# Predictions of a model fitted to DFT for real and hypothetical materials (not first-principles results)

Compound  Space group  Method  Remark  Result
apatite-type Mn3Ba5O12F  -  ML-r2SCAN+U+rVV10  without LO-TO splitting  highest zone-center phonon 878 cm⁻¹
Mg7HgZn8Si16P32(100)  I-4  ML-r²SCAN  -  surface energy 1.1 J/m²